Crystal & Functional & Remark & Dens. [g/cm^3] \\
\hline
amorphous Pd61Mo10N29 & ML-r2SCAN meta-GGA & a learned potential made the glass & 8.64 \\
amorphous As45Sb6Te49 & ML-r2SCAN+rVV10 & a learned potential made the glass & 5.42 \\
amorphous In53Sn29Ga18 oxide & ML-r2SCAN+rVV10 & a learned potential made the glass & 6.56 \\
amorphous Si58Y35Ca7 oxynitride with 58% N & ML-r2SCAN+rVV10 & a learned potential made the glass & 3.83 \\
amorphous Hf28Sn9Si63 & ML-r2SCAN+rVV10 & a learned potential made the glass & 7.78 \\
amorphous Hf66La21Ge8As5 & ML-r2SCAN+rVV10 & a learned potential made the glass & 11.05 \\
amorphous Fe77Ta15P8 & ML-r2SCAN meta-GGA & a learned potential made the glass & 9.47 \\
amorphous 69.4SiO2·17.6Al2O3·12.9ZrO2 & ML-r2SCAN+rVV10 & a learned potential made the glass & 2.73 \\
amorphous (ZnO)0.83(MgO)0.17 & ML-r2SCAN+rVV10 & a learned potential made the glass & 5.06 \\
amorphous Ta79Ni10Hf11 & ML-r2SCAN meta-GGA & a learned potential made the glass & 15.40 \\
amorphous (GeO2)0.964(Ta2O5)0.036 & ML-r2SCAN+rVV10 & a learned potential made the glass & 3.90 \\
amorphous Zr62Al21Ge17 oxide & ML-r2SCAN+rVV10 & a learned potential made the glass & 4.92 \\
amorphous Zr0.81Ca0.19O1.061N0.499 & ML-r2SCAN+rVV10 & a learned potential made the glass & 5.05 \\
amorphous Zr8Ge41Te51 & ML-r2SCAN+rVV10 & a learned potential made the glass & 5.48 \\
amorphous 78.8SiO2·17Al2O3·4.2Ta2O5 & ML-r2SCAN+rVV10 & a learned potential made the glass & 2.74 \\
amorphous 51.3B2O3·16.8Al2O3·31.9CaO & ML-r2SCAN+rVV10 & a learned potential made the glass & 2.44 \\